orthorhombic KGaCl4 [Pnma, orthorhombic] was studied in ML-r²SCAN+rVV10 shifted to the HSE06 gap, where its real refractive index (589 nm) equals 1.66.
rhombohedral Ge2SiI6 [R-3, rhombohedral] was studied in ML-r²SCAN+rVV10 shifted to the HSE06 gap, where its real refractive index (589 nm) equals 3.08.